Machine-learning estimates, not calculations

Calculations on the Br_O-Mn_Al pair in θ-Al2O3 with ML-predicted HSE06 yield a binding energy (positive if they attract) (between neutral defects) of 4.22 eV.
With ML-estimated HSE06, we obtain for a nearest-neighbor pair of a Co interstitial and a P atom occupying a C site in diamond a stabilization energy of the pair in P_C(+1) + Co_i(0) → P_C–Co_i(+1) of 0.05 eV.
With surrogate r2SCAN, we obtain for Cr migration by the interstitial mechanism in AlN (P63mc) (wurtzite, charge +2) a migration barrier of 2.33 eV.
With surrogate HSE06, we obtain for the Se_O-O_i pair in monoclinic HfO2 (remark: shallow levels aren't counted) a +4/+2 level relative to the VBM of 1.34 eV.
Calculations on diffusing Hf interstitials in charge state +4 in BeO (wurtzite) with ML-estimated r2SCAN yield a migration barrier of 2.72 eV.
Calculations on the Sc_Si-Sn_C complex in 4H-SiC with ML-estimated HSE06 yield a defect-pair binding energy for Sc_Si(0) + Sn_C(+2) + 2 h⁺ → Sc_Si–Sn_C(+4) of 1.53 eV.
With ML-predicted r2SCAN, we obtain for the Au_Ir–V_Ir complex in fcc Ir a kinetic barrier to long-range diffusion of 2.45 eV.
Calculations on the Br_O-Mg_Si complex in α-quartz SiO2 (P3221) with estimated HSE06 yield a defect-pair binding energy for Br_O(+1) + Mg_Si(0) → Br_O–Mg_Si(+1) of 3.24 eV.